compound & functional & valence offset (film less substrate) [eV] \\
\hline
Rb2S(111)/WS2(0001) & ML-r2SCAN+rVV10 with HSE06 band edges & 0.70 \\